Machine-learning estimates, not calculations

With ML-r2SCAN+rVV10, we obtain for Pm-3m PrB6(111) on P63/mmc Hf2S(0001) a work of separation of 3.5 J/m².
Calculations on the monoclinic HfZrO4 (001) [ferroelectric hafnia (100)]/orthorhombic ZnSiN2 (010) interface with ML-r2SCAN+rVV10 yield a work of separation of 3.1 J/m².
Calculations on the β-Mo2N (101)/orthorhombic YGe (010) interface with ML-r2SCAN+rVV10 yield a work of separation of 3.3 J/m².
Calculations on the cubic PtAl (100)/β-Mn-type Mo3Al2C (100) interface with ML-r2SCAN+rVV10 yield a work of separation of 3.3 J/m².
Calculations on the cubic FeCo (110)/orthorhombic Pb2OClF (010) interface with ML-r2SCAN+rVV10 (remark: this method failed a lab check: work of separation) yield a work of separation of 0.7 J/m².
Calculations on the tetragonal Ti5Se4 (100)/orthorhombic RuB2 (110) interface with ML-r2SCAN+rVV10 yield a work of separation of 1.9 J/m².
Calculations on the bcc Li (100)/SiO2 (001) (I-42d) interface with ML-r2SCAN+rVV10 (remark: this method failed a lab check: work of separation) yield a work of separation of 3.2 J/m².
With ML-r2SCAN+rVV10, we obtain for Fm-3m AgBr(100) on Fm-3m LiF(100) a work of separation of 0.3 J/m².
With ML-r2SCAN+rVV10, we obtain for the monoclinic Nb2Se (100)/tetragonal PdS (110) interface (remark: this method failed a lab check: work of separation) a work of separation of 2.2 J/m².
With ML-r2SCAN+rVV10, we obtain for the bcc Li (110)/rhombohedral Ni3C (01-12) interface a work of separation of 2.7 J/m².
With ML-r2SCAN+rVV10, we obtain for the tetragonal ZnGeP2 (110)/rhombohedral RbErO2 (10-14) interface a work of separation of 0.7 J/m².
Calculations on the rhombohedral La2GeI2 (0001)/cubic SrTiO3 (100) interface with ML-r2SCAN+rVV10 yield a work of separation of 0.4 J/m².
Calculations on the rhombohedral LaCuO3 (01-12)/tetragonal Pd4Se (001) interface with ML-r2SCAN+rVV10 yield a work of separation of 2.5 J/m².
With ML-r2SCAN+rVV10, we obtain for the tetragonal MnIr (110)/δ-Ni2Si (100) interface a work of separation of 4.5 J/m².
With ML-r2SCAN+rVV10, we obtain for the tetragonal ZrH2 (101)/rock-salt PaAs (100) interface a work of separation of 1.7 J/m².
With ML-r2SCAN+rVV10, we obtain for Fd-3m La2Zr2O7(110) on Fm-3m MgS(100) a work of separation of 0.9 J/m².
With ML-r2SCAN+rVV10, we obtain for the cubic LiCl (100)/rhombohedral NiCl2 (0001) interface a work of separation of 0.2 J/m².
Calculations on Hf (0001)/litharge-structured PbO (001) with ML-r2SCAN+rVV10 (remark: this method failed a lab check: a work of adhesion's change between two substrates) yield a work of separation of 0.9 J/m².
With ML-r2SCAN+rVV10, we obtain for the bcc Cr (100)/rhombohedral LaCuO2 (01-12) interface (remark: this method failed a lab check: work of separation) a work of separation of 1.7 J/m².
Calculations on the rhombohedral Ba2BiSbO6 (10-14)/B1 KI (110) interface with ML-r2SCAN+rVV10 yield a work of separation of 0.4 J/m².
Calculations on the NaCl-type NdS (100)/C49 ZrSi2 (001) interface with ML-r2SCAN+rVV10 yield a work of separation of 1.4 J/m².
With ML-r2SCAN+rVV10, we obtain for Fe (110)/Si-terminated FeSi-structured CoSi (111) (remark: this method has passed no lab check, and failed one on pairs that react) a work of separation of 3.7 J/m².
Calculations on the orthorhombic YSi (001)/TiO2 (101) (I4_1/amd) interface with ML-r2SCAN+rVV10 (remark: this method failed a lab check: work of separation) yield a work of separation of 1.3 J/m².
Calculations on the cubic BaO (100)/cubic AlP (100) interface with ML-r2SCAN+rVV10 yield a work of separation of 1.7 J/m².
Calculations on the L12 ThRh3 (100)/hexagonal NbN (10-12) interface with ML-r2SCAN+rVV10 yield a work of separation of 5.4 J/m².
Calculations on the CsCl-type SmRh (111)/hexagonal Li3P (10-10) interface with ML-r2SCAN+rVV10 (remark: this method failed a lab check: work of separation) yield a work of separation of 1.7 J/m².
Calculations on Ba (110)/Si-terminated A15-structured V3Si (111) with ML-r2SCAN+rVV10 (remark: this method has passed no lab check, and failed one on pairs that react) yield a work of separation of 1.8 J/m².
With ML-r2SCAN+rVV10, we obtain for Ca (001)/FeB-structured ZrSi (111) (remark: this method has passed no lab check, and failed one on pairs that react) a work of separation of 1.8 J/m².
With ML-r2SCAN+rVV10, we obtain for the tetragonal Ba2ZnN2 (110)/cubic InP (110) interface a work of separation of 0.9 J/m².
With ML-r2SCAN+rVV10, we obtain for the trirutile ZnSb2O6 (101)/rhombohedral ZnPtF6 (01-12) interface a work of separation of 1 J/m².
With ML-r2SCAN+rVV10, we obtain for the hexagonal SrPd5 (0001)/fcc Pt (100) interface a work of separation of 3.9 J/m².
With ML-r2SCAN+rVV10, we obtain for the orthorhombic ScSi (010)/hexagonal YCu5 (10-10) interface a work of separation of 2.5 J/m².